| Formula | Symmetry | System | Functional | Remark | Result |
|---|---|---|---|---|---|
| Ce3PN5 | Fm-3 | - | ML-r2SCANh | - | predicted band gap 0.6 eV |
| Be2GaAsN4 | No. 7 | - | ML-DFT (r2SCAN) | - | energy of formation -0.7 eV/atom |
| Pmc21 AlGaN2(100) [wurtzite (11-20)] on I-42d CdSnP2(110) | - | - | ML-r2SCAN+rVV10 with HSE06 band edges | - | valence offset (film less substrate) -1.4 eV |
| ScSb | Fm-3m | - | ML-r2SCAN+rVV10 | - | shear modulus 43 GPa |
| AlGaP (Al fraction 0.125)/Al0.25Ga0.75As0.3125P0.6875 interface on a (001) GaAs0.5P0.5 substrate | - | - | ML-HSE06 with spin–orbit coupling | this method failed a lab check | electron barrier from the first layer into the second 0.1 eV |
| BaZr4(PO4)6 | R-3 | Nb on Zr's site | ML-hybrid DFT (HSE06) | further charges may be stable | transition level above valence band (0/-1) 5.0 eV |
| a-SiO2/a-HfO2 (oxide layer: 50% Mg + 50% Zr, 10.9×10¹⁴ cations/cm²) | - | - | ML-DFT (r2SCAN) | a learned potential made the glass; this method failed a lab check; the HfO2 is largely crystalline | threshold shift -0.19 V |
| Mg5In2Sn | I4/mmm | - | ML-DFT (r2SCAN) | - | plasma frequency 7.3 eV |
| LiLaTe2 | Pmmn | - | ML-hybrid DFT (HSE06) | - | predicted band gap 1.4 eV |
| Er3CuGeS7 | No. 14 | - | ML-r2SCAN+rVV10 | - | mean lattice thermal conductivity with one isotope of each element at 300 K by the Boltzmann equation in r2SCAN 1.4 W/(m K) |
| crystalline PdRe–a-HfO2 interface, interfacial oxygen 2 nm⁻² | - | - | ML-DFT (r2SCAN) | a learned potential made the glass | unrelaxed work of separation 2.2 J/m² |
| (01-12) TlH3Br4 surface | No. 167 | - | ML-r2SCAN+rVV10 | - | surface energy 0.2 J/m2 |
| CaAgSb | No. 62 | Sr_Ag defect | ML-hybrid DFT (HSE06) | further charges may be stable | transition level above valence band (+1/0) 0.3 eV |
| Ba2Cu2ThTe5 | C2/m | - | ML-HSE06 with spin-orbit coupling where it matters, averaged at 300 K, over all directions | - | mean hole mass in HSE06 0.6 mₑ |
| β-Al0.5In0.5GaO3/β-Al0.5In0.25Ga1.25O3 interface on a (−201) β-In0.5Ga1.5O3 substrate | - | - | an ML model of a dielectric-dependent hybrid with spin–orbit coupling | this method failed a lab check | electron barrier from the first layer into the second 0.0 eV |
| Sc5Si3 on AlGaSb2 (001) | - | - | ML-r2SCAN with HSE06 band edges | this method failed a lab check | electron barrier 0.3 eV |
| MoSrC | No. 156 | - | ML-DFT (r2SCAN) | - | phonon-limited resistivity at 300 K 26 μΩ cm |
| tetragonal SnO (001)/cubic GaAs (110) | - | - | ML-r2SCAN+rVV10 | this method failed a lab check | work of separation 0.4 J/m² |
| a-Ho0.7Si0.3O0.66P0.66/GaN interface | - | - | ML-r2SCAN with hybrid band edges | a learned potential made the glass; this method failed a lab check; 4f levels left out | electron barrier 1.1 eV |
| AuSc2SbO6 | R3 | - | ML-DFT (r2SCAN) | - | bulk modulus 146 GPa |
| NaSr2Se | No. 6 | - | ML-DFT (r2SCAN) | - | energy of formation -1.1 eV/atom |
| GaNbO4 | No. 12 | - | ML-hybrid DFT (HSE06) | - | electronic permittivity 3.9 |
| LaMgGe | Pnma | - | ML-DFT (r2SCAN) | - | bulk modulus 58 GPa |
| (10-10) Y2ReTi3 surface | No. 194 | - | ML-r2SCAN+rVV10 | - | work function 3.1 eV |